crystal	symmetry	system	method	remark	result
ThSiO4	I41/a	native thorium interstitial, in the growth that favours it most	ML-r2SCAN with HSE06 band edges	further charges may be stable	formation energy with Fermi level in mid gap 5.5 eV
Pd6CuAl5	Immm	(100) surface	ML-r²SCAN	-	work function 4.8 eV
Cr2Zr2O7	Fd-3m	-	ML-r²SCAN	-	shear modulus 123 GPa
Au3Se4	P-3m1	-	ML-r2SCAN+rVV10, from the Fermi surface	-	mean plasma frequency 3.8 eV
TcW8Sn7O32(20-1) slab	C2	-	ML-r²SCAN	-	surface energy 0.4 J/m²
OsSb on amorphous Al2O3	-	-	ML-r²SCAN	a learned potential made the glass; this method failed a lab check	effective work function 4.6 eV
In0.3125Ga0.6875As0.3125Sb0.6875–AlSb heterointerface, pseudomorphic on GaSb(110)	-	-	ML-HSE06 + SOC	this method failed a lab check	hole barrier from the first layer into the second 0.3 eV
SnSr2S4	P21/c	-	ML-r2SCAN+rVV10	-	shear modulus 19 GPa
In0.25Ga0.75Sb/In0.0625Ga0.9375As0.125Sb0.875 on InP(001)	-	-	ML-HSE06 + SOC	this method failed a lab check	hole barrier from the first layer into the second 0.2 eV
ZnIr2B2	I4/mmm	-	ML-r²SCAN	-	shear modulus 122 GPa
Cd3Y gate on amorphous SiO2	-	-	ML-r²SCAN	a learned potential made the glass	unrelaxed work of separation 0.8 J/m²
CoMn2Te2S5	Imma	-	ML-r²SCAN	-	shear modulus 22 GPa